Estimated by a model fitted to DFT

ML-HSE06 hybrid DFT run on gallium(III) nitride, F–Sr complex (F_i–Sr_Ga) finished: binding energy E_b (neutral defects, energy released on pairing) = 1.4 eV
estimated HSE06 hybrid DFT run on cubic BAs [F-43m], La on B's site next to interstitial O finished: binding energy E_b (La_B^{0} + O_i^{0} ⇌ (La_B-O_i)^{0}, energy released on pairing) = 0.43 eV
estimated HSE06 hybrid DFT run on 4H-SiC [P63mc], Bi on C's site next to Mg on Si's site finished: binding energy E_b (Bi_C^{+1} + Mg_Si^{-1} ⇌ (Bi_C-Mg_Si)^{0}, energy released on pairing) = 2.1 eV
ML-predicted HSE06 hybrid DFT run on hafnium dioxide [No. 29], I–Al complex (I_O–Al_Hf) finished: binding energy E_b (Al_Hf^{-1} + I_O^{+1} ⇌ (Al_Hf-I_O)^{0}, energy released on pairing) = 1.62 eV
ML-predicted HSE06 hybrid DFT run on h-boron nitride [No. 194], Mg–Cd complex (Mg_B–Cd_B) finished: binding energy E_b (Cd_B^{+1} + Mg_B^{+1} ⇌ (Cd_B-Mg_B)^{+2}, energy released on pairing) = 0.97 eV
ML-predicted HSE06 hybrid DFT run on diamond (carbon), Te–Mg complex (Te_C–Mg_C) finished: binding energy E_b (Fermi level at the valence band maximum, energy released on pairing) = 2.93 eV
estimated HSE06 hybrid DFT run on ordered Hf0.5Zr0.5O2 [No. 7], Re–La complex (Re_Zr–La_Zr), atomically ordered alloy finished: binding energy E_b (La_Zr^{-1} + Re_Zr^{-4} ⇌ (La_Zr-Re_Zr)^{-5}, energy released on pairing) = -0.22 eV
ML-predicted HSE06 hybrid DFT run on germanium, N–S complex (N_i–S_Ge) finished: binding energy E_b (Fermi level at the valence band maximum, energy released on pairing) = 0.95 eV
ML-HSE06 hybrid DFT run on diamond cubic Si [Fd-3m], interstitial Cr next to interstitial F finished: binding energy E_b (Fermi level in the middle of the gap, energy released on pairing) = 0.59 eV
estimated HSE06 hybrid DFT run on InGaZnO4 [P2/m], Ca on Ga's site next to Si on Zn's site, an ordered alloy finished: binding energy E_b (Ca_Ga^{-1} + Si_Zn^{+2} ⇌ (Ca_Ga-Si_Zn)^{+1}, energy released on pairing) = 0.85 eV
ML-HSE06 hybrid DFT run on c-indium sesquioxide, F–Sb complex (F_i–Sb_In) finished: binding energy E_b (Sb_In^{+2} + F_i^{-1} ⇌ (Sb_In-F_i)^{+1}, energy released on pairing) = 0.84 eV
ML-estimated HSE06 hybrid DFT run on alpha-quartz silicon dioxide [No. 154], Cu–B complex (Cu_i–B_Si) finished: binding energy E_b (B_Si^{-1} + Cu_i^{-1} ⇌ (B_Si-Cu_i)^{-2}, energy released on pairing) = -0.35 eV